Surrogate-model predictions

Calculations on cubic Si(111) deposited on tetragonal Bi2O2Te(101) with surrogate r2SCAN+rVV10 yield an ideal work of separation of 1.7 J/m2.
Calculations on fluorite-type PtIn2(111) deposited on tetragonal Ga2AsP(100) [zincblende (110)] with surrogate r2SCAN+rVV10 (remark: this method failed a lab check: work of separation) yield an ideal work of separation of 1 J/m2.
With surrogate r2SCAN+rVV10, we obtain for TiB(210) (FeB structure) with a Ni(001) overlayer (remark: this method has passed no lab check, and failed one on pairs that react) an ideal work of separation of 5 J/m2.
With surrogate r2SCAN+rVV10, we obtain for hexagonal Hf5Ge3(0001) deposited on cubic Ge(111) (remark: this method failed a lab check: work of separation) an ideal work of separation of 2.7 J/m2.
Calculations on orthorhombic FeAl3Si2(001) deposited on orthorhombic PtGe2(110) with surrogate r2SCAN+rVV10 yield an ideal work of separation of 2.4 J/m2.
Calculations on Pbca ZnAs(100) on P63mc CdSe(11-20) with surrogate r2SCAN+rVV10 yield an ideal work of separation of 0.6 J/m2.
Calculations on P-3m1 Tm2O2S(01-11) on P-3m1 MgI2(0001) with surrogate r2SCAN+rVV10 yield an ideal work of separation of 0.2 J/m2.
Calculations on orthorhombic BaAg2(112) deposited on rock-salt TbTe(100) with surrogate r2SCAN+rVV10 yield an ideal work of separation of 1 J/m2.
Calculations on hexagonal NbN(10-10) deposited on orthorhombic CaH2(011) with surrogate r2SCAN+rVV10 (remark: this method failed a lab check: work of separation) yield an ideal work of separation of 1.6 J/m2.
With surrogate r2SCAN+rVV10, we obtain for cubic Pd3Sn(111) deposited on tetragonal SrCu2O2(100) (remark: this method failed a lab check: work of separation) an ideal work of separation of 1.4 J/m2.
With surrogate r2SCAN+rVV10, we obtain for cubic NiAl(110) deposited on cubic TmMg(100) an ideal work of separation of 2.8 J/m2.
With surrogate r2SCAN+rVV10, we obtain for I4/mmm Ba2HfS4(001) on P43212 Y2Ge2O7(001) an ideal work of separation of 0.8 J/m2.